These calculated values have been blurred a little, so none is exact

diamond cubic Si (Fd3̄m), substitutional Ge paired with substitutional Se; approximate HSE06; transition level below conduction band (+1/0): 0.62 eV